Estimates, from a fitted model

# ML-estimated lattice parameter c [ångströms]; ML-estimated melting temperature [kelvins]; ML-estimated polycrystalline bulk modulus [GPa]; ML-estimated Young's modulus E [GPa]
BaBi2Zn2 (space group P-3m1, no. 164) = 8.46 1087 42.3 48.8
CsGdO8S3 (space group R-3, no. 148) = 13.57 930 29.0 39.3
CaZnGe (space group P-62m) = 6.11 1307 58 95
Zr0.56Nb4.44AlN4 (space group P63/mmc, no. 194) = 18.08 2311 248 350
ErFe11Mn (space group I4/mmm, no. 139) = 5.16 1564 135 188
C6La3Ta2 (space group I4/mmm, no. 139) = 11.50 2455 134 182
Nb0.7ZrAg1.3 (space group I4/mmm) = 11.21 1520 120 126
CCu2Pb (space group P63/mmc, no. 194) = 9.94 894 82 77